Task: estimate the ML-hybrid DFT (HSE06) result for MgAl<sub>2</sub>Fe<sub>14</sub>O<sub>19</sub> (P6<sub>3</sub>/m).
Answer: refractive index 2.11

Task: estimate the ML-hybrid DFT (HSE06) result for Sr<sub>2</sub>SbCl (R-3m).
Answer: refractive index 2.37

Q: What does ML-r2SCAN, of the electrons alone, at long wavelengths give for NpO(AsO<sub>4</sub>) (Cc)?
A: The refractive index is 1.94.

Q: What does ML-hybrid DFT (HSE06) give for NbO<sub>2</sub>At (P-3)?
A: The refractive index is 2.61.